Estimates for ideal, clean interfaces

With estimated r2SCAN+rVV10, we obtain for body-centered cubic Ta (110) grown on monoclinic Ta2O5 (111) (remark: this method failed a lab check: work of separation) a separation work of 2.55 J m⁻².

Calculations on MAX-phase Ti2GaN (0001) grown on trigonal PtSe2 (0001) with estimated r2SCAN+rVV10 yield a separation work of 2.74 J m⁻².

Calculations on I4/mcm Hf2Ge(112) on Pm-3m TmMg(110) with estimated r2SCAN+rVV10 yield a separation work of 2.76 J m⁻².

Calculations on Pm-3m Ti3AlN(111) on Pnma PdSi(011) with estimated r2SCAN+rVV10 yield a separation work of 3.3 J m⁻².